Values estimated by a neural network for possibly hypothetical materials (not calculations).

1. AgCuScY (F-43m): ML-r2SCAN real part of the dielectric function at 633 nm -3.3